Machine-learning estimates, not calculations

Crystal, Functional, Remark, Result
Ga(001)/YSb(100), estimated r2SCAN+rVV10, -, separation work 1 J/m2
Cd(0001) on N-ended Ti3AlN(001) (antiperovskite structure), estimated r2SCAN+rVV10, "this method has passed no lab check, and failed one on pairs that react", ideal work of separation (W_sep) 1.5 J/m2
ZnGeP2(100)/CaTiO3(010), estimated r2SCAN+rVV10, -, separation work 1.1 J/m2
CaZrO3(100)/BiOCl(001), estimated r2SCAN+rVV10, -, separation work 0.4 J/m2
LiCl(110) with a Cu(001) overlayer, estimated r2SCAN+rVV10, this method failed a lab check: a work of adhesion's change between two substrates, ideal work of separation (W_sep) 0.6 J/m2
hexagonal Co(0001)/Al(111), estimated r2SCAN+rVV10, -, separation work 3.6 J/m2
ThRh3(111)/PtSb(10-10), estimated r2SCAN+rVV10, -, separation work 2.5 J/m2
SrMg(110)/Nb2C(100), estimated r2SCAN+rVV10, -, separation work 2.2 J/m2
NaInS2(10-14)/trigonal Si3N4(10-10), estimated r2SCAN+rVV10, -, separation work 1.3 J/m2
GaP(110)/InGaSb2(100) [zincblende (110)], estimated r2SCAN+rVV10, -, separation work 0.7 J/m2
PbO(100)/SrMg2N2(10-11), estimated r2SCAN+rVV10, -, separation work 0.5 J/m2
TiH2(101)/Ac(111), estimated r2SCAN+rVV10, -, separation work 1.6 J/m2